Within ML-DFT-r2SCAN, monoclinic Au8La7YO24 in No. 6 is found to have an energy of formation of -2.08 eV per atom.